Estimates from a network trained on simulations for materials that may not exist (not first-principles results)

According to ML-r2SCAN meta-GGA, Ba3Nb2Mo4As6 (I4/mmm) has a universal anisotropy index of 1.19.
According to ML-r2SCAN meta-GGA, Ca6AgAl (I4/mmm) has a universal anisotropy index of 0.60.
At the ML-r2SCAN meta-GGA level, Ni8Ge2P (Immm) shows a universal anisotropy index of 0.75.
At the ML-r2SCAN meta-GGA level, Sc4PSe4 (I4/m) shows a universal anisotropy index of 0.46.
At the ML-r2SCAN+U level, AgTiAl2O6 (P-1) shows a universal anisotropy index of 0.90.
According to ML-r2SCAN meta-GGA, O6PtZn2 (C2/m) has a universal anisotropy index of 3.2.
According to ML-r2SCAN+rVV10, Li4ThTe4 (P1) has a universal anisotropy index of 0.68.
At the ML-r2SCAN+rVV10 level, C8H12Cd2Se11 (P-1) shows a universal anisotropy index of 1.73.
According to ML-r2SCAN+rVV10, Ca4TeSe3 (P2/c) has a universal anisotropy index of 0.37.
At the ML-r2SCAN meta-GGA level, Sc20Ni8Te5Ru12 (P4/nmm) shows a universal anisotropy index of 0.30.
According to ML-r2SCAN meta-GGA, ZrAu4Pd6 (P-6m2) has a universal anisotropy index of 0.53.
At the ML-r2SCAN meta-GGA level, Sr2CoAlN (P4/mmm) shows a universal anisotropy index of 1.81.